formula, method, remark, result
Al0.875Ga0.125Sb/Hg0.3125Cd0.6875S0.625Se0.375 on In0.75Al0.25As0.3125P0.125Sb0.5625(110), ML-HSE06 with spin–orbit coupling, this method failed a lab check, band offset CBM(Hg₀.₃₁₂₅Cd₀.₆₈₇₅S₀.₆₂₅Se₀.₃₇₅) − CBM(Al₀.₈₇₅Ga₀.₁₂₅Sb) -1.57 eV
"In₀.₉₃₇₅Ga₀.₀₆₂₅As₀.₅P₀.₅–CdSe heterointerface, coherently strained to (001)-oriented GaSb", ML-HSE06 with spin–orbit coupling, this method failed a lab check, band offset CBM(CdSe) − CBM(In₀.₉₃₇₅Ga₀.₀₆₂₅As₀.₅P₀.₅) 0.09 eV
"Ge–HgₓMg₁₋ₓS (x = 0.375) heterointerface, coherently strained to (001)-oriented Ge", ML-HSE06 with spin–orbit coupling, this method failed a lab check, band offset CBM(Hg₀.₃₇₅Mg₀.₆₂₅S) − CBM(Ge) -0.34 eV
"Hg₀.₃₇₅Cd₀.₅Mg₀.₁₂₅S₀.₁₈₇₅Se₀.₂₅Te₀.₅₆₂₅–CdS heterointerface, coherently strained to (110)-oriented In₀.₁₈₇₅Al₀.₁₈₇₅Ga₀.₆₂₅As", ML-HSE06 with spin–orbit coupling, this method failed a lab check, band offset CBM(CdS) − CBM(Hg₀.₃₇₅Cd₀.₅Mg₀.₁₂₅S₀.₁₈₇₅Se₀.₂₅Te₀.₅₆₂₅) 0.11 eV